| crystal | symmetry | system | theory | result |
|---|---|---|---|---|
| tetragonal Mg<sub>5</sub>Al<sub>2</sub>S<sub>8</sub> | I-4m2 | - | ML-r²SCAN shifted to the HSE06 gap | estimated absorption threshold measured from the band-gap energy 0.500 eV |
| cubic Lu<sub>2</sub>BaSe<sub>4</sub> | Fd-3m | at 300 K | ML-r²SCAN+rVV10 | isochoric heat capacity Cv 1.28 MJ/(m³ K) |